Neural-network predictions (not first-principles results).

According to ML-DFT-r2SCAN, ZnGeP [C2/m] has a C<sub>44</sub> of 34 GPa.
At the ML-DFT-r2SCAN level, LaAlB<sub>14</sub> [Imma, no. 74] shows a position of the lowest plasmon resonance of 8 eV.
At the ML-DFT-HSE06 level, Ca<sub>2</sub>N<sub>3</sub>Br [P3m1, no. 156] shows an estimated E<sub>g</sub>^dir of 2.3 eV.
According to ML-r2SCAN+rVV10, Ba3Al3As5 [R-3c] has an estimated fundamental gap including spin–orbit effects of 1.6 eV.